CuS2O7 (No. 2); ML-r²SCAN; αe 8.9
Ba2Sn2As3P (No. 5); ML-r²SCAN; αe 0.59